Task: estimate the ML-r²SCAN result for Au3CuTi4 in Pmm2.
Answer: largest atomic moment 0.8 μB